Estimates for ideal, clean interfaces

Pnma GdGaO3 (001) covered by P2_1/m HfSe3 (001) was studied in ML-predicted r²SCAN+rVV10, where its ideal work of separation (W_sep) equals 0.68 J m-2. I4/mmm Rb2HgO2 (101) covered by Pca2_1 CoAsS (010) was studied in ML-predicted r²SCAN+rVV10, where its ideal work of separation (W_sep) equals 0.25 J m-2. P4/mmm K2PdCl4 (100) covered by P-3m1 La2O3 (0001) was studied in ML-predicted r²SCAN+rVV10, where its ideal work of separation (W_sep) equals 0.36 J m-2. Within ML-predicted r²SCAN+rVV10, Pm-3m Na3OCl (110) covered by P6_3/mmc Co (0001) (remark: this method failed a lab check: work of separation) is found to have an ideal work of separation (W_sep) of 0.6 J m-2.